{"formula": "NaVF6", "sg": "R-3", "case": "Mo on V's site", "xc": "ML-DFT-HSE06", "remark": "further charges may be stable", "(-1/0) level relative to the valence band maximum [eV]": 5.29}
{"formula": "Mg₄Se₉", "sg": "Pca2₁, #29", "case": "Cl_Se", "xc": "ML-r2SCAN+rVV10 with HSE06 band edges", "remark": "further charges may be stable", "(-1/0) level relative to the valence band maximum [eV]": 0.93}